C3Mo3N24Sm2Zr9(010) (C2/c) / ML-DFT-r2SCAN (remark: 4f levels left out) / ionization potential (IP) 4.83 eV
O8Sn3Zn2(210) (P4_332) / ML-r2SCAN+U / ionization potential (IP) 6.77 eV
Li4Mg2PbO6 (C2/c), (10-1) surface / ML-DFT-r2SCAN / ionization potential (IP) 5.43 eV
AgHfSe4Tl(001) (P4_122) / ML-DFT-r2SCAN / ionization potential (IP) 5.58 eV
Co2LiO4(110) (Imma) / ML-DFT-r2SCAN / ionization potential (IP) 5.26 eV
LaAgSe2 (R-3m), (01-15) surface / ML-DFT-r2SCAN / ionization potential (IP) 5.06 eV
BiBrCl2 (Cm), (023) surface / ML-r2SCAN+rVV10 / ionization potential (IP) 7.51 eV
H4MgNa2(010) (Pbam) / ML-DFT-r2SCAN / ionization potential (IP) 5.03 eV
ZnAl2S4 (zinc aluminum sulfide) (Pm), (100) surface / ML-DFT-r2SCAN / ionization potential (IP) 6.36 eV
AgCoH6Na2(0001) (P-3m1) / ML-DFT-r2SCAN / ionization potential (IP) 3.68 eV
Cd2Cr6MgSe12(20-1) (P2_1) / ML-r2SCAN+U+rVV10 / ionization potential (IP) 5.30 eV
CaF4Na4O(123) (P4_2/m) / ML-DFT-r2SCAN / ionization potential (IP) 3.81 eV
Bi2CoO4(210) (Pnma) / ML-DFT-r2SCAN / ionization potential (IP) 4.23 eV
CsAgSe2 (P21/c), (100) surface / ML-DFT-r2SCAN / ionization potential (IP) 3.41 eV
AsBeCdSb(011) (P2_1/c) / ML-DFT-r2SCAN / ionization potential (IP) 4.58 eV
AlPO4 (aluminium orthophosphate) (P-42_1c), (100) surface / ML-DFT-r2SCAN / ionization potential (IP) 8.09 eV
BaFe12O24Se2Sr7(11-20) (R3m) / ML-DFT-r2SCAN / ionization potential (IP) 3.85 eV
O21Sc4Si6Y2(100) (P2_1/c) / ML-DFT-r2SCAN / ionization potential (IP) 7.35 eV
Li5Ca2Ag5Te3Se4 (P-1), (001) surface / ML-r2SCAN+rVV10 / ionization potential (IP) 4.84 eV
NdSb3TeTh2(010) (Cc) / ML-DFT-r2SCAN (remark: 4f levels left out) / ionization potential (IP) 4.32 eV
InO7ReRu(0001) (P-3) / ML-r2SCAN+U+rVV10 / ionization potential (IP) 7.23 eV
Ba2GeTe(111) (Fm-3m) / ML-DFT-r2SCAN / ionization potential (IP) 2.87 eV
Ba3GaSb3 (Cmce), (001) surface / ML-r2SCAN+rVV10 / ionization potential (IP) 3.26 eV
Ga2O7Pd2(001) (I222) / ML-DFT-r2SCAN / ionization potential (IP) 6.96 eV